Machine-learning estimates, not calculations

Compound & Space group & System & Theory & Remark & Result \\
\hline
cubic In2O3 & - & As on O's site next to B on In's site & estimated HSE06 & - & binding energy (positive if they attract) (between neutral defects) 1.53 eV \\
monoclinic HfO2 & - & one Mn atom in an interstitial position in the first coordination shell of Ca substituting for Hf & surrogate HSE06 & shallow levels aren't counted & transition level below conduction band (+2/+1) 3.7 eV \\
InGaZnO4 & P2/m & Sn_In substitutional defect directly beside the Co interstitial, an ordered alloy & surrogate HSE06 & - & binding energy of the neutral pair -0.44 eV \\
c-Si & - & Ge-on-Si substitution and a single O atom replacing Si side by side & ML-estimated HSE06 & - & complex binding energy, Ge_Si(0) + O_Si(+2) → Ge_Si–O_Si(+2) 0.25 eV \\
2H-AlN & - & complex of As on the N sublattice and an interstitial Na atom at nearest-neighbour separation & ML-predicted HSE06 & shallow levels aren't counted & +2/+1 transition level relative to the CBM (downward) 4.8 eV \\
monoclinic ZrO2 & P21/c & complex of the Li_Zr substitutional defect and the Cl-on-O substitution at nearest-neighbour separation & ML-HSE06 & shallow levels aren't counted & thermodynamic charge transition level (0/-2) from the valence band 1.68 eV \\
ZrSiO4 & I41/amd & Mo occupying one Zr site immediately neighbouring Sn at a site normally held by Si & ML-HSE06 & - & stabilization energy of the pair in Mo_Zr(+1) + Sn_Si(0) → Mo_Zr–Sn_Si(+1) 0.2 eV \\
diamond & - & interstitial Fe next to interstitial Na & ML-predicted HSE06 & - & charge-neutral pair binding energy 2.53 eV \\
β-Ga2O3 & - & missing gallium atom beside substitutional boron on the gallium sublattice & estimated HSE06 & shallow levels aren't counted & transition level above valence band (-2/-3) 2.21 eV \\
B4 ZnO & - & silicon replacing a zinc atom paired with a fluorine interstitial & ML-HSE06 & - & binding energy for all-neutral constituents 3 eV \\
rutile GeO2 & - & B_Ge-Si_Ge complex & surrogate HSE06 & shallow levels aren't counted & thermodynamic +1/0 level above the valence band 0.19 eV \\
4H-SiC & - & extra, interstitial F atom paired with interstitial N & ML-estimated HSE06 & - & binding energy of the pair in charge state -1 0.76 eV \\